Properties predicted by machine learning for known or invented materials (not simulated directly):

Within ML-r2SCAN, PdS2 (space group Pnma) is found to have a mean longitudinal polar phonon of 26.9 meV.